Estimates from a network trained on simulations for known or invented materials (not calculations).

crystal	symmetry	system	method	remark	result
Ta0.6Al0.28Ge0.12O2.16 glass	-	-	ML-r2SCAN with HSE06's shift	a learned potential made the glass; this method failed a lab check	estimated Tauc gap 4.9 eV
Cr6NiRh5	Immm	neutral chromium vacancy, Cr-rich chemical potentials	ML-DFT (r2SCAN)	-	defect formation enthalpy ΔH_f 2.0 eV
BaSn2	P-3m1	neutral barium vacancy, Ba-rich chemical potentials	ML-DFT (r2SCAN)	-	defect formation enthalpy ΔH_f 2.8 eV
SiYOxNy glass (Si:Y = 54:46, O:N = 91:9)	-	-	an ML model of a learned potential	-	density 3.8 g/cc
Li2HgSnSe4	I-42m	-	ML-r2SCAN+rVV10	-	shear modulus μ 14 GPa
Ag2MgGeO4	I-4	chlorine dopant on an oxygen site	ML-hybrid DFT (HSE06)	further charges may be stable	E(+1/0) - E_VBM 1.9 eV
Zr	P63/mmc	dilute Ir solute	ML-DFT (r2SCAN)	-	solution energy E_sol (elemental solute reference) -0.6 eV
Co2Pd6Au	I-4m2	Co and Pd on each other's sites, charge: 0	ML-DFT (r2SCAN)	-	energy cost of swapping two nearby atoms 0.2 eV
BaF2(110) (Fm-3m)/Dy2O3(110) (Ia-3) junction	-	-	ML-r2SCAN+rVV10 with HSE06 band edges	4f levels left out	ΔE_v (BaF2 relative to Dy2O3) -3.1 eV
SnBa2AsBr3	P4/mmm	-	ML-r2SCAN+rVV10	-	plasma frequency ω_p 1.3 eV
FRe5Ga6Si6	Pmm2	-	ML-DFT (r2SCAN)	-	shear modulus μ 138 GPa
La2WO6	I41/acd	-	ML-r2SCANh	-	static ε_r 16
ScPt/α-Ga2O3(0001) interface	-	-	ML-DFT (r2SCAN)	-	interface energy -3.0 J/m2
Cs3YBi2	Ibam	-	ML-r2SCAN+rVV10	-	estimated electronic band gap 0.8 eV
CuGaMoO5	Pc	gallium vacancy migration, ion charge: 2, path: the easiest	ML-HSE06 on a learned potential's paths	-	activation barrier for hopping 1.2 eV
interface between a-Sc0.7Ti0.3O1.65 and GaN	-	-	ML-r2SCAN with hybrid band edges	a learned potential made the glass; this method failed a lab check	ΔE_c (Sc0.7Ti0.3O1.65 relative to GaN) 1.3 eV
Fe2I6B	P-62m	neutral iron vacancy, Fe-rich chemical potentials	ML-DFT (r2SCAN)	-	defect formation enthalpy ΔH_f 1.1 eV
Ga(010)/1L-Bi2Se3	-	-	ML-r2SCAN+rVV10 with HSE06 band edges	this method failed a lab check	Φ_Bn -0.8 eV
NbPt	Pnma	-	ML-r2SCAN, quasi-harmonic to first order	-	average linear CTE at 300 K (r2SCAN) 8 10⁻⁶/K
TaCO4	Immm	-	ML-r2SCAN+rVV10	-	estimated electronic band gap 3.0 eV
Fm-3m Pd(100) on Pmn21 Cu3PSe4(010)	-	-	ML-r2SCAN+rVV10 with HSE06 band edges	this method failed a lab check	Φ_Bn 0.6 eV
Y5Ag2Ga2	Cmce	-	ML-DFT (r2SCAN)	-	E_form -0.4 eV per atom
(310) Hf5Ti4O surface	I4/m	-	ML-DFT (r2SCAN)	-	WF 3.9 eV
GaSe	P-1	magnesium dopant on a gallium site	ML-r2SCAN+rVV10 with HSE06 band edges	further charges may be stable	E(0/-1) - E_VBM 0.3 eV